Surrogate-model predictions

CoAl (110)/NbSi$_{2}$ (11−21) stack by ML-predicted r2SCAN+rVV10 (remark: this method has passed no lab check, and failed one on pairs that react) → ideal work of separation 3.63 J/m²
Ni$_{3}$Sn$_{4}$ (001)/SrMg$_{2}$Bi$_{2}$ (0001) junction by ML-predicted r2SCAN+rVV10 (remark: this method failed a lab check: work of separation) → ideal work of separation 1.01 J/m²
P4/mmm NbRu(110) on Fm-3m MgO(100) by ML-predicted r2SCAN+rVV10 (remark: this method failed a lab check: work of separation) → ideal work of separation 1.22 J/m²
In (101)/TiAl-terminated Ti$_{3}$AlC (001) stack by ML-predicted r2SCAN+rVV10 (remark: this method has passed no lab check, and failed one on pairs that react) → ideal work of separation 2.04 J/m²